Surrogate-model predictions

* trigonal Ni2In3(01-11) grown on stannite-type Cu2CdGeTe4(001): ML-r²SCAN+rVV10 (remark: this method failed a lab check: work of separation) work of interfacial separation 1.02 J/m²
* Pm-3m TiRe(100) on Fm-3m AgCl(100): ML-r²SCAN+rVV10 (remark: this method failed a lab check: work of separation) work of interfacial separation 2.29 J/m²